These calculated values have been blurred a little, so none is exact

Calculations on the O_N-S_N complex in cubic BN with approximate HSE06 yield a +2/0 level relative to the VBM of 3.72 eV. With approximate HSE06, we obtain for La on Hf's site next to Nb on Hf's site in baddeleyite-type HfO2 a (+1/0) level measured from the valence band maximum of 0.78 eV.